ML-r2SCAN predicts that Pt3In/H-terminated diamond(110) has an interface energy of 0.36 J/m².

ML-HSE06 + spin-orbit coupling predicts that the interface of In0.25Ga0.75As0.5625Sb0.4375 with GaSb0.75As0.25 on InP(001) (remark: this method failed a lab check) has a hole barrier from the first layer into the second of -0.20 eV.

ML-r2SCAN predicts that Ca7 Ga2 La1 Pd1 (space group No. 141) has an energy of formation of -0.36 eV/atom.

ML-r2SCAN gives La8PbTa6MoO32 (space group P1) an energy of formation of -3.30 eV/atom.

ML-r2SCAN gives a La1 Mo1 Sc1 Se6(100) slab (space group No. 36) an ionization energy of 5.70 eV.

ML-r2SCANh gives C1 N2 Ra1 (space group No. 58) an energy of formation of -0.84 eV/atom.

ML-r2SCAN+rVV10 with HSE06 band edges gives a hexagonal TiB2(0001)/cubic K2Se(111) Schottky contact (remark: this method failed a lab check) an electron barrier of 2.35 eV.

ML-HSE06 + spin-orbit coupling gives the interface of Al0.5625Ga0.4375As0.3125P0.6875 with In0.3125Al0.6875As0.8125P0.1875 on GaAs(001) (remark: this method failed a lab check) an electron barrier from the first layer into the second of 0.17 eV.

ML-HSE06 gives Ge7P16Se7 (space group Pm) an electronic permittivity of 9.4.

ML-r2SCAN with HSE06's shift predicts that amorphous Ga15S41Te44 (remark: a learned potential made the glass; this method failed a lab check) has an estimated Tauc gap of 0.67 eV.

ML-r2SCAN predicts that amorphous Si50Al39Mg11 oxide (remark: a learned potential made the glass) has an estimated gap with tail states of 4.45 eV.

ML-r2SCAN+rVV10 with HSE06 band edges gives Pt3Sn(111) deposited on Li2O(111) an electron barrier of 5.10 eV.

ML-r2SCAN with HSE06 band edges gives ZrRu on BeTe(110) (remark: this method failed a lab check) an electron barrier of 1.41 eV.

ML-r2SCAN+rVV10 predicts that amorphous Nb70Ta30 oxynitride with 7% N (remark: a learned potential made the glass) has a density of 5.29 g/cm³.

ML-r2SCAN with HSE06's shift gives (Al2O3)0.37(Y2O3)0.311(HfO2)0.319 glass (remark: a learned potential made the glass; this method failed a lab check) an estimated Tauc gap of 5.75 eV.

ML-r2SCAN gives amorphous Hf69Al21Ta10 oxide (remark: a learned potential made the glass) a static dielectric constant of 17.3.

ML-r2SCAN+rVV10, quasi-harmonic to first order gives Ba3Cd2In3 (space group Cmcm) a mean linear thermal expansion at 300 K by r2SCAN of 18.8 10⁻⁶/K.

ML-RPBE predicts that a Pt1 S4 Se3 Y8(0001) slab (space group No. 166) has an adsorption energy of N by RPBE of -1.46 eV.

ML-r2SCAN+rVV10 predicts that tetragonal Hf3Ge2(100) with a D88 Ti5Si3(10-10) overlayer (remark: this method failed a lab check) has a work of separation of 3.83 J/m².

ML-r2SCAN gives amorphous Ga71Sn17Zr12 oxynitride with 11% N (remark: a learned potential made the glass) a static dielectric constant of 13.9.

ML-HSE06 gives La2 O5 Pd2 (space group No. 84) an estimated band gap of 2.88 eV.

ML-r2SCAN with HSE06 band edges gives MgIr2/GaSb(110) (remark: this method failed a lab check) an electron barrier of 0.32 eV.

ML-r2SCAN+rVV10 with HSE06 band edges gives Ni(111) on BeAl2O4(100) (olivine structure) an electron barrier of 5.25 eV.

ML-r2SCAN+rVV10 gives Au(001) deposited on LaOBr(001) (remark: this method failed a lab check) a work of separation of 0.40 J/m².

ML-r2SCAN predicts that CaAuZn (space group C2/m) has a plasma frequency of 4.94 eV.

ML-r2SCAN predicts that the interchange of one Li atom and one Sc atom in Ge1 Li1 Sc1 (space group No. 129) (charge: 0) has an energy to exchange two nearby atoms of 1.01 eV.

ML-r2SCAN gives amorphous Si60Mg22Sr18 oxide (remark: a learned potential made the glass) an estimated gap with tail states of 4.37 eV.

ML-r2SCAN+U gives Al6 Ge2 Hf1 Ni3 O18 (space group No. 64) a mean electron mass of 1.96 m_e.

ML-r2SCAN gives Cl3 Cs1 F14 Sr5 Y2 (space group No. 147) a hole mass of 11.4 m_e.

ML-r2SCAN predicts that a neutral O vacancy in Ba16 O32 Y1 Zr7 (space group No. 123) (O-rich) has a defect formation energy of 0.18 eV.

ML-r2SCAN+rVV10 gives PbFCl-type LaSF(001) with a β-MoTe2(001) overlayer, coincidence cell 2 (remark: this method failed a lab check) a work of separation of 0.32 J/m².

an ML model of a dielectric-dependent hybrid + spin-orbit coupling predicts that β-Al1.25In0.25Ga0.5O3/β-AlIn0.5Ga0.5O3 on β-Al1.25In0.5Ga0.25O3(010) (remark: this method failed a lab check) has a hole barrier from the first layer into the second of -0.08 eV.